Estimates for ideal, clean interfaces

We ran ML-r²SCAN+rVV10 on a SrSn (111) (Cmcm)/molybdenum ditelluride (001) (P2_1/m) junction and found that its interfacial work of separation is 0.8 J m⁻².
When a zirconium monogermanide (010) (Pnma)/gallium (111) (Cmce) junction is calculated with ML-r²SCAN+rVV10, the interfacial work of separation is 2.01 J m⁻².
When a ThIr5 (11-21) (P6/mmm)/lithium telluride (111) (Fm-3m) junction is calculated with ML-r²SCAN+rVV10 (remark: this method failed a lab check: work of separation), the interfacial work of separation is 1.63 J m⁻².
When a bismuth niobate (010) (Pnna)/SrCu2O2 (100) (I4_1/amd) junction is calculated with ML-r²SCAN+rVV10, the interfacial work of separation is 1.11 J m⁻².
When a VRh3 (100) (Pm-3m)/NaInS2 (10-14) (R-3m) junction is calculated with ML-r²SCAN+rVV10 (remark: this method failed a lab check: work of separation), the interfacial work of separation is 2.22 J m⁻².
When a cadmium selenide (0001)B (P6_3mc)/lead sulfide (111) (Fm-3m) junction is calculated with ML-r²SCAN+rVV10, the interfacial work of separation is 0.86 J m⁻².
When I4/mmm Pa(101) on P6322 Ni3N(11-21) is calculated with ML-r²SCAN+rVV10, the interfacial work of separation is 6.51 J m⁻².
When a Mo3Ga (111) (Pm-3n)/sodium (110) (Im-3m) junction is calculated with ML-r²SCAN+rVV10, the interfacial work of separation is 1.54 J m⁻².
When P63/mmc Pt2Si3(0001) on P41212 TeO2(110) is calculated with ML-r²SCAN+rVV10 (remark: this method failed a lab check: work of separation), the interfacial work of separation is 2.01 J m⁻².
When a LaCd (100) (Pm-3m)/scandium monosulfide (100) (Fm-3m) junction is calculated with ML-r²SCAN+rVV10, the interfacial work of separation is 1.12 J m⁻².
When a zirconium monosilicide (010) (Cmcm)/hafnium oxide (110) (Pca2_1) junction is calculated with ML-r²SCAN+rVV10 (remark: this method failed a lab check: work of separation), the interfacial work of separation is 1.52 J m⁻².
When a PdGa (100) (P2_13)/tantalum dioxide (110) (P4_2/mnm) junction is calculated with ML-r²SCAN+rVV10, the interfacial work of separation is 1.19 J m⁻².
We ran ML-r²SCAN+rVV10 on a zirconium monosilicide (111) (Cmcm)/copper aluminum diselenide (103) (I-42d) junction (remark: this method failed a lab check: work of separation) and found that its interfacial work of separation is 1.49 J m⁻².
When R-3m Bi2Se3(0001) on P-62m CaAgP(10-10) is calculated with ML-r²SCAN+rVV10, the interfacial work of separation is 0.77 J m⁻².
We ran ML-r²SCAN+rVV10 on niobium (110)/calcium molybdate (112) (scheelite structure) (remark: this method failed a lab check: a work of adhesion's change between two substrates) and found that its interfacial work of separation is 2.02 J m⁻².
We ran ML-r²SCAN+rVV10 on a BaAg5 (10-10) (P6/mmm)/potassium peroxide (111) (Cmce) junction (remark: this method failed a lab check: work of separation) and found that its interfacial work of separation is 0.44 J m⁻².
When P63/m Nb3Se4(11-20) on P4/nmm LiOH(001) is calculated with ML-r²SCAN+rVV10 (remark: this method failed a lab check: work of separation), the interfacial work of separation is 0.19 J m⁻².
We ran ML-r²SCAN+rVV10 on Pnma Ir2Si(001) on Pmc21 InGaN2(100) [wurtzite (11-20)] (remark: this method failed a lab check: work of separation) and found that its interfacial work of separation is 2.49 J m⁻².
When Pm-3m NdCd(100) on Pnma Cr3C(001) is calculated with ML-r²SCAN+rVV10, the interfacial work of separation is 3.62 J m⁻².
When a TmIn3 (110) (Pm-3m)/Sb2TeSe2 (0001) (R3m) junction is calculated with ML-r²SCAN+rVV10 (remark: this method failed a lab check: work of separation), the interfacial work of separation is 0.99 J m⁻².
We ran ML-r²SCAN+rVV10 on Fm-3m Co2FeAl(100) on Fm-3m BaS(100) (remark: this method failed a lab check: work of separation) and found that its interfacial work of separation is 1.23 J m⁻².
We ran ML-r²SCAN+rVV10 on nickel (111)/TiSi-terminated pentatitanium trisilicide (0001) (Mn5Si3 structure) (remark: this method has passed no lab check, and failed one on pairs that react) and found that its interfacial work of separation is 4.3 J m⁻².
When a SrSn (111) (Cmcm)/HgCdTe2 (001) (P-4m2) [zincblende (100)] junction is calculated with ML-r²SCAN+rVV10 (remark: this method failed a lab check: work of separation), the interfacial work of separation is 0.74 J m⁻².
When a zinc indium telluride (100) (I-4)/lead sulfide (100) (Fm-3m) junction is calculated with ML-r²SCAN+rVV10, the interfacial work of separation is 0.25 J m⁻².